This document contains no calculations or measurements, only machine-learned estimates of what each named method would give. Some random noise has been added.

The estimated r2SCAN data give the segregation energy (negative when the best interface site is more stable than a site inside the semiconductor) for substitutional Sb on the Si site at the interface that Si(001) forms with Ti2N (remark: an idealized interface) as -0.32 eV.
Entry for a film of Sb(0001) on FeSi-type CoSi(001) with C at 9.4 atoms per nm² at the interface (remark: this method has passed no lab check, and failed one on pairs that react): estimated r2SCAN+rVV10 relaxed separation work = 0.53 J/m².
Applied to an interstitial Sc atom immediately neighbouring Au on the Ge sublattice in SiGe, estimated HSE06 gives the association energy (energy released on pairing, with all species neutral) as 1.9 eV.
With the estimated HSE06 functional, the binding energy (separated minus paired, all defects neutral) for a complex of a substitutional Ga atom and a single B atom replacing Si at nearest-neighbour separation in Si (Fd-3m) works out to about 0.4 eV.
Method: estimated r2SCAN+rVV10; property: work of separation (relaxed, with the impurity staying on whichever surface gives the lower energy); structure: Fe2P-type Pd2Si(11-21) coated with Hf(0001), with F at a coverage of 1.00 ML at the boundary (remark: this method has passed no lab check, and failed one on pairs that react); value: 0.3 J/m².
Note that the estimated r2SCAN dopant segregation energy (positive if the dopant prefers the semiconductor interior to every interface site) for interstitial vanadium at the interface between TiSi2 and SiGe(110) (remark: an idealized interface) is -1.40 eV.
System: Au on a host lattice site adjacent to the F_i defect in silicon; functional: estimated HSE06; pair binding strength (energy by which the neutral pair lies below its separate neutral constituents): about 1.17 eV.
Note on CuPd(110) on WO3(010) (monoclinic tungsten trioxide structure) with an amount of Ti equivalent to 0.44 ML trapped beneath the film (remark: not checked against measurements): relaxed separation work with estimated r2SCAN is about 2.3 J/m².
Based on estimated r2SCAN+rVV10, the relaxed adhesion energy (work per area to split the interface, minimized over which surface keeps the impurity) for an interface holding a sheet density of 7.1e14 N atoms per cm² between Cu(111) and MoB2(10-14) (rhombohedral MoB2 structure) (remark: this method has passed no lab check, and failed one on pairs that react) is estimated at 2.0 J/m2.
We consider the nearest-neighbour pair of the Ni_i defect and Be occupying one Ge site in SiGe (F-43m) (remark: all defects neutral), for which the estimated HSE06 pair binding energy is 1.77 eV.
Evaluating the binding energy for Zn at an interstitial site with a substitutional Cl atom as its nearest neighbour in silicon (remark: all defects neutral) with estimated HSE06 gives 2.6 eV.
For the cluster binding energy (isolated neutral vacancy and dopants minus the neutral cluster) for a dopant-vacancy complex of composition B3GaV in germanium, the estimated HSE06 value is about 0.7 eV.
The value we adopt for the estimated HSE06 pair binding energy (energy of the isolated neutral defects minus that of the neutral pair) of a defect pair in monolayer MoS2 with the Au_Mo substitutional defect next to substitutional Sb on the S site is about 1.4 eV.
Modelling one Fe atom in an interstitial position at the buried interface of ZrGe (FeB type)-covered Ge(001) (remark: an idealized interface) with estimated r2SCAN, one finds that the segregation energy per atom (most stable interface position minus a position inside the semiconductor) is -3.1 eV.
The value we adopt for the estimated r2SCAN interface segregation energy (referenced to the dopant inside the semiconductor, negative if the best interface site attracts it) of the Mn_i defect in the interfacial region of ZrNi2Si2/Si(001) (remark: an idealized interface) is -1.6 eV.
Density functional theory with estimated r2SCAN puts the work of separation for an overlayer of Bi(0001) on Ta-ended TaB2(0001) (aluminium diboride structure) with O impurities at 2.4e14 cm⁻² at the buried interface (remark: not checked against measurements) at 1.4 J/m2.
Estimated HSE06 predicts the defect binding energy (pair and separate parts all uncharged, positive means bound) for a complex of a substitutional Ca atom and the H-on-Ge substitution at nearest-neighbour separation in germanium to be 2.7 eV.
